ML-r2SCAN gives CaY3Be4Ir4W2 (P4/mmm) a plasma energy of 3.52 eV.
ML-r2SCAN+rVV10 with HSE06 band edges predicts that ZrB2 (10-11) on a LaInO3 (110) substrate (remark: this method failed a lab check) has an n-type Schottky barrier height of 1.21 eV.
ML-r2SCAN+rVV10 with HSE06 band edges predicts that P4/nmm SnO(001) on C2221 BaNb2O6(010) has a valence-band offset (SnO minus BaNb2O6) of 3.37 eV.
ML-PBEsol predicts that LaCuP2 (P4/nmm) has a bulk resistivity at room temperature of 26.4 uOhm cm.
ML-PBEsol gives HfSc4Al8 (I4/mmm) a bulk resistivity at room temperature of 24.2 uOhm cm.
ML-r2SCAN gives Li2AcAl2InSe6 (P-4m2) (remark: without LO-TO splitting) a maximum zone-center phonon frequency (no LO-TO splitting) of 438 cm⁻¹.
ML-r2SCAN gives YMg2Si2GeSbO12 (C2/c) (absolute temperature 300 K) a lattice thermal conductivity κ_pure of isotopically pure material of 4.4 W m-1 K-1.
ML-r2SCAN+rVV10 gives amorphous Hf37La32Al31 oxide (remark: a learned potential made the glass) a mass density of 6.69 g/cc.
ML-r2SCAN+rVV10 gives orthorhombic perovskite-structured NaTaO3 (001) with an Ag (111) overlayer (remark: this method failed a lab check) a W_sep of 0.59 J m⁻².
ML-HSE06 predicts that InSnF3(010) surface (P21/m) (from the bulk band edges) has an ionization potential of 5.12 eV.
ML-r2SCAN gives Na3LiU3S8 (R-3m) a bulk modulus K of 37.6 GPa.
ML-r2SCAN+rVV10 with HSE06 band edges gives a native Cu interstitial (Cu_i) in FrNa2Ca3Cu3P16 (R-3m) (remark: further charges may be stable) a (+/0) defect level above the top of the valence band of 1.40 eV.
ML-r2SCAN+rVV10 gives bilayer TaSe3 (remark: this method failed a lab check) a work of separation W_sep of 0.381 J m⁻².
ML-r2SCAN+rVV10 with HSE06 band edges predicts that 1L PdSe2/HfSiS (remark: this method failed a lab check) has an n-type Schottky barrier height of 1.02 eV.
ML-r2SCAN+rVV10 gives BaC2SiSe4 (C2221) an ε(0) of 9.7.
ML-r2SCAN with HSE06's shift predicts that Te0.5W0.22Sn0.2La0.08O2.18 glass (remark: a learned potential made the glass; this method failed a lab check) has an estimated Tauc gap of 3.69 eV.
ML-r2SCAN gives Ba2In(210) surface (Pnma) a WF of 2.51 eV.
ML-RPBE predicts that CsNa3S3(110) surface (Pm-3n) has a RPBE ΔE_ads(*O) of 1.13 eV.
ML-r2SCAN gives SnTa2O6 (R3m) (remark: without LO-TO splitting) a maximum zone-center phonon frequency (no LO-TO splitting) of 961 cm⁻¹.
ML-r2SCAN+rVV10 with HSE06 band edges predicts that the PbSe (100)/Mg2NF (001) heterojunction has a valence-band offset (PbSe minus Mg2NF) of 1.13 eV.
ML-r2SCAN gives Pb2P3O6Br (Fmmm) a valence-band hole effective mass of 1.13 mₑ.
ML-r2SCAN predicts that Ca and La on each other's sites in Ca4La2Cu6O13 (Fmmm) (charge: 0) has an energy required to interchange two atoms on nearby lattice sites of 0.45 eV.
ML-r2SCAN+U predicts that Fe3RhO6 (R3) has an estimated E_gap of 1.42 eV.
ML-r2SCAN gives a solid solution of germanium in copper at a temperature of 550 K a free energy of solute segregation to grain boundaries of -0.39 eV.